# Machine-learning estimates for materials that may not exist

## KPtTe3U (No. 63)
ML-r²SCAN results
plasma frequency: 1.61 eV

## CoGe3La (No. 47)
an ML model of the bands' velocities (r2SCAN, with PBEsol's spin-orbit correction) results
plasma energy in r2SCAN: 2.96 eV

## Au4CaSr3 (No. 115)
ML-r²SCAN results
plasma energy in r2SCAN: 4.69 eV

## AlRe2Si3 (No. 99)
ML-r²SCAN results
plasma frequency: 3.93 eV

## Fe3GaPu18S9Tb4 (No. 166)
ML-r²SCAN results
plasma frequency: 1.13 eV

## Ga3La4Pd (No. 25)
ML-r²SCAN results
plasma frequency: 2.34 eV

## Ag7Au2Y3 (No. 166)
ML-r²SCAN results
plasma frequency: 4.12 eV

## Cu2La5Ni2PtY (No. 160)
ML-r²SCAN results
plasma frequency: 2.89 eV

## Bi2IrLaO8 (No. 65)
ML-r²SCAN results
plasma frequency: 1.79 eV

## Co2CrPt12Rh (No. 8)
ML-r²SCAN results
plasma frequency: 4.09 eV

## Zr4VN (Cmc21)
ML-r²SCAN results
plasma frequency: 1.86 eV

## Ir3Rh3V2 (No. 151)
ML-r²SCAN results
plasma frequency: 4.42 eV

## Ni2PdPt3 (No. 84)
ML-r²SCAN results
plasma frequency: 5.35 eV

## CuGaTi4 (No. 65)
ML-r²SCAN results
plasma frequency: 3.08 eV

## Fe6Mo2Pt9Ru3 (No. 65)
ML-r²SCAN results
plasma frequency: 3.43 eV

## LuMn4Al8 (I4/mmm)
ML-r²SCAN results
plasma frequency: 2.78 eV

## NiP2Y (No. 129)
ML-r²SCAN results
plasma frequency: 4.20 eV

## Ag7Al5La (No. 160)
ML-r²SCAN results
plasma frequency: 3.75 eV

## BRh2SiY (No. 123)
ML-r²SCAN results
plasma frequency: 3.46 eV

## AgAu2Sc3 (No. 164)
ML-r²SCAN results
plasma frequency: 4.45 eV

## S7Se8SnV11 (No. 123)
ML-r2SCAN+rVV10 results
plasma frequency: 1.08 eV

## AlAuFe2 (No. 123)
ML-r²SCAN results
plasma frequency: 5.72 eV

## NaLa3Tl4 (Im-3m)
ML-r²SCAN results
plasma frequency: 3.28 eV

## AgCoSb (No. 187)
ML-r²SCAN results
plasma frequency: 3.47 eV

## Ba4Bi3N6P11Y18 (No. 12)
ML-r²SCAN results
plasma frequency: 1.65 eV

## In25Mg2Sr6Zn3 (No. 189)
ML-r²SCAN results
plasma frequency: 3.81 eV

## Ag3As3AuBa24P (No. 163)
ML-r²SCAN results
plasma frequency: 1.00 eV

## Cu3Pt12Rh (No. 123)
ML-r²SCAN results
plasma frequency: 4.90 eV

## FeSnGe (F-43m)
ML-r²SCAN results
plasma frequency: 4.33 eV

## PSbTiZr (No. 139)
ML-r²SCAN results
plasma frequency: 2.82 eV

## AlInSc (No. 187)
ML-r²SCAN results
plasma frequency: 4.37 eV

## Mg5Pt2Sb (No. 140)
an ML model of the bands' velocities (r2SCAN, with PBEsol's spin-orbit correction) results
plasma energy in r2SCAN: 3.77 eV